| crystal | symmetry | system | method | remark | result |
|---|---|---|---|---|---|
| P-4m2 InGaAs2(112) [zincblende (110)] on R-3m KTbO2(0001) | - | - | ML-r2SCAN+rVV10 with HSE06 band edges | 4f levels left out | valence band lineup (InGaAs2 measured from KTbO2) -0.2 eV |
| Fd-3m Si(100) on Fd-3m Si(110), fit 3 | - | - | ML-r2SCAN+rVV10 with HSE06 band edges | - | valence band lineup (film measured from the substrate) 0.1 eV |
| GaCuSi | Pnma | (101) surface | ML-r2SCAN meta-GGA | - | work function 4.5 eV |
| R-3m GST124(0001)/R-3c alumina(01-12) heterojunction | - | - | ML-r2SCAN+rVV10 with HSE06 band edges | - | valence band lineup (GeSb2Te4 measured from Al2O3) 3.3 eV |
| Ca5VP4 | Imm2 | Ca vacancy hopping, ion charge: 3, path: the easiest | ML-HSE06 on a learned potential's paths | - | diffusion barrier 0.7 eV |
| PbSn0.5Ti0.5O3/silver niobate on BaTiO3(001) | - | - | an ML model of a dielectric-dependent hybrid+SOC | this method failed a lab check | valence band lineup (PbSn0.5Ti0.5O3 measured from AgNbO3) 0.0 eV |
| gallium nitride (10-10) contacted by TiCu | - | - | ML-r2SCAN with HSE06 band edges | this method failed a lab check | φBn 0.6 eV |
| β-AlGaO3/β-AlIn0.5Ga0.5O3 on β-Al0.25Ga1.75O3(010) | - | - | an ML model of a dielectric-dependent hybrid+SOC | this method failed a lab check | valence band lineup (β-AlGaO3 measured from β-AlIn0.5Ga0.5O3) 0.0 eV |
| Dy2TmMn4Zn2 | R-3 | - | ML-r2SCAN+rVV10 | - | B0 65 GPa |
| Sc2Al2Ga | Immm | - | ML-r2SCAN, quasi-harmonic to first order | - | mean linear thermal expansion coefficient at room temperature from r2SCAN 12 10⁻⁶/K |
| 1L-MoS2 covered by a-Hf0.9Si0.1O2 | - | - | ML-r2SCAN with hybrid band edges | a learned potential made the glass; this method failed a lab check | conduction band lineup (Hf0.9Si0.1O2 measured from MoS2) 2.4 eV |
| non-crystalline Ge37As18Te45 | - | - | ML-r2SCAN+rVV10 | a learned potential made the glass | dens. 5.3 g/cc |
| tin(100)/Ca-terminated calcium titanate (010) (orthorhombic perovskite type) | - | - | ML-r2SCAN+rVV10 | this method failed a lab check | reversible work per unit area to separate the interface into two free surfaces 0.6 J m-2 |
| LiPH2Se2 | C2/m | - | ML-r2SCAN+rVV10 | - | effective mass of electrons 0.5 m_0 |
| aluminum orthovanadate (AlVO4) | Pnc2 | - | ML-r2SCAN meta-GGA | - | enthalpy of formation -2.8 eV atom⁻¹ |
| Ta host with Cl solute at T = 400 K | - | - | ML-r2SCAN meta-GGA | - | ΔG_seg at grain boundaries -1.9 eV |
| Ti2RuO | P63/mmc | neutral O vacancy, O-rich | ML-r2SCAN meta-GGA | - | ΔEf 5.3 eV |
| non-crystalline 74.2GeO2·17.6In2O3·8.2Ga2O3 | - | - | ML-r2SCAN+rVV10 | a learned potential made the glass | modulus of elasticity 81 GPa |
| AuRh6Zn | P4/mmm | - | ML-r2SCAN meta-GGA | - | Drude plasma frequency 5.5 eV |
| ScAl7Ga2Ag7Ge | P3m1 | - | ML-r2SCAN meta-GGA | - | Drude plasma frequency 4.6 eV |
| ordered Hf0.75Zr0.25GeO4(1 1 2) surface | P-4m2 | - | ML-r2SCAN meta-GGA | - | surface formation energy 1.5 J m-2 |
| YAu3Ga | Pnma | (121) surface | ML-r2SCAN meta-GGA | - | work function 4.2 eV |
| P213 PtAl(100) on C2/m aluminum niobate (110) | - | - | ML-r2SCAN+rVV10 | this method failed a lab check | work per unit area to separate the interface into two free surfaces 1.1 J m-2 |
| antimony(0001)/yttrium disilicate (110) (thortveitite type) | - | - | ML-r2SCAN+rVV10 with HSE06 band edges | - | φBn 3.3 eV |
| LiMn2FeO4 | I-42m | - | ML-r2SCAN+U and HSE06 | - | ε_inf 4.0 |
| Sn6CoSe2 | P-62m | - | ML-r2SCAN meta-GGA | - | B0 54 GPa |
| β-Ga2O3/β-(Al0.75Sc0.25)2O3 on β-Al1.25In0.25Ga0.5O3(010) | - | - | an ML model of a dielectric-dependent hybrid+SOC | this method failed a lab check | valence band lineup (β-Ga2O3 measured from β-Al1.5Sc0.5O3) 0.1 eV |
| PtSnS(0001) surface | R3 | - | ML-r2SCAN+D4 | - | valence band maximum below the vacuum level 5.4 eV |
| Ti5MoN6 | P63/mmc | - | ML-r2SCAN meta-GGA | - | B0 304 GPa |
| copper(111)/calcium zirconate (001) (orthorhombic perovskite type) | - | - | ML-r2SCAN+rVV10 with HSE06 band edges | - | φBn 1.9 eV |
| CaCu2SiTe4 | I-42m | - | ML-r2SCAN meta-GGA | - | effective mass of holes 0.7 m_0 |
| ZrTiPdGa | P4mm | - | ML-r2SCAN meta-GGA | - | G 44 GPa |